These calculated values have been blurred a little, so none is exact

| Formula | Space group | Case | Functional | Remark | Result |
|---|---|---|---|---|---|
| h-BN | #194 | (Be_B–Mg_B) defect complex | approximate HSE06 hybrid DFT | the host may rearrange around Be_B–Mg_B(+1); Be_B–Mg_B(0) has rearranged away from the named sites | E_CBM - E(0/+1) 5.33 eV |
| HfSiO4 | I41/amd | La on Hf's site next to Si on Hf's site | approximate HSE06 hybrid DFT | - | E(−1/0) - E_VBM 0.66 eV |
| hexagonal La2O3 | - | vacancy-mediated N diffusion on the O sublattice, charge state -1 | approximate r2SCAN meta-GGA | At the highest saddle the closed shell isn't the lowest electronic state | migration barrier in the (0 0 1) plane 1.7 eV |
| Si | - | Li hopping between interstitial positions, charge state +1 | approximate r2SCAN meta-GGA | - | Em (3D) 0.25 eV |